Estimated by a model fitted to DFT

hexagonal TlInS2(0001)/orthorhombic SnS(100) interface / ML-predicted r2SCAN+rVV10 / work of separation 0.26 J/m²
antifluorite Rh2P(100)/face-centered cubic Au(100) interface / ML-predicted r2SCAN+rVV10 / work of separation 3.28 J/m²
B35 CoSn(10-10)/CsCl-type TiRe(111) interface / ML-predicted r2SCAN+rVV10 / work of separation 4.01 J/m²
P63/mmc Ru(10-10) on I4/mcm Hf2Si(211) / ML-predicted r2SCAN+rVV10 / work of separation 5.4 J/m²
orthorhombic BaZnF4(110)/tetragonal BiOF(001) interface / ML-predicted r2SCAN+rVV10 / work of separation 0.66 J/m²
3C-Ag(111)/tetragonal Sn(101) interface / ML-predicted r2SCAN+rVV10 / work of separation 1.51 J/m²
Nowotny–Juza LiZnN(110)/B1 LuN(100) interface / ML-predicted r2SCAN+rVV10 / work of separation 1.99 J/m²
B32 LiGa(111)/cubic NbC(100) interface / ML-predicted r2SCAN+rVV10 / work of separation 1.31 J/m²
B2 PrCd(111)/cubic TiIr3(111) interface / ML-predicted r2SCAN+rVV10 / work of separation 3.42 J/m²
MgB2(10−11) with an Ir(111) overlayer / ML-predicted r2SCAN+rVV10 (remark: this method has passed no lab check, and failed one on pairs that react) / work of separation 3.91 J/m²
I41/amd YSi2(001) on Ibam SiS2(010) / ML-predicted r2SCAN+rVV10 (remark: this method failed a lab check: work of separation) / work of separation 0.35 J/m²
Fm-3m NdSb(100) on Fdd2 Y3Ge5(001) / ML-predicted r2SCAN+rVV10 / work of separation 1.03 J/m²
hexagonal Ho(10-10)/cubic AuZn(100) interface / ML-predicted r2SCAN+rVV10 / work of separation 3.3 J/m²
Pnnm Pd2B(101) on P-6m2 MoP(0001) / ML-predicted r2SCAN+rVV10 / work of separation 4.4 J/m²
orthorhombic PtGe(001)/orthorhombic Y4C5(100) interface / ML-predicted r2SCAN+rVV10 / work of separation 2.29 J/m²
cubic FeSi(100)/hexagonal LiO(10-12) interface / ML-predicted r2SCAN+rVV10 / work of separation 3.94 J/m²
cubic RhSi(110)/tetragonal ZrAl3(001) interface / ML-predicted r2SCAN+rVV10 / work of separation 2.75 J/m²
chalcopyrite AgAlTe2(101)/NaCl-type NaI(110) interface / ML-predicted r2SCAN+rVV10 / work of separation 0.31 J/m²
tetragonal TaTe4(110)/orthorhombic LaGaO3(001) interface / ML-predicted r2SCAN+rVV10 (remark: this method failed a lab check: work of separation) / work of separation 0.34 J/m²
monoclinic Pt3Si(10-1)/B1 LaBi(100) interface / ML-predicted r2SCAN+rVV10 / work of separation 2.1 J/m²
tetragonal NbTe4(100)/cubic ScN(100) interface / ML-predicted r2SCAN+rVV10 (remark: this method failed a lab check: work of separation) / work of separation 0.51 J/m²
P-3m1 Sb2Te(0001) on P63/mmc TaS2(0001) / ML-predicted r2SCAN+rVV10 / work of separation 0.43 J/m²
tetragonal CrO2(100)/cubic ZnTe(110) interface / ML-predicted r2SCAN+rVV10 (remark: this method failed a lab check: work of separation) / work of separation 1.05 J/m²
P-4m2 InGaAs2(001) [zincblende (100)] on F-43m CuI(100) / ML-predicted r2SCAN+rVV10 / work of separation 1.09 J/m²
tetragonal CuMnAs(001)/cubic Laves phase YRh2(111) interface / ML-predicted r2SCAN+rVV10 / work of separation 3.32 J/m²
Sb(0001) on Ta-ended Ta2AlC(0001) (211 MAX structure) / ML-predicted r2SCAN+rVV10 (remark: this method has passed no lab check, and failed one on pairs that react) / work of separation 1.98 J/m²
trigonal IrGe4(10-10)/tetragonal Ta2Ni(101) interface / ML-predicted r2SCAN+rVV10 / work of separation 4.28 J/m²
cubic antiperovskite Sr3BiN(110)/cubic ZrO2(110) interface / ML-predicted r2SCAN+rVV10 / work of separation 1.01 J/m²
cubic Nb3Al2C(110)/monoclinic Cu2SiS3(010) interface / ML-predicted r2SCAN+rVV10 (remark: this method failed a lab check: work of separation) / work of separation 2.15 J/m²
hexagonal ZrB2(10-11)/orthorhombic AuSn4(010) interface / ML-predicted r2SCAN+rVV10 / work of separation 1.94 J/m²
B1 HoAs(100)/tetragonal NbAs(001) interface / ML-predicted r2SCAN+rVV10 / work of separation 2.42 J/m²
tetragonal NbP(001)/orthorhombic Si2CN4(100) interface / ML-predicted r2SCAN+rVV10 (remark: this method failed a lab check: work of separation) / work of separation 2.82 J/m²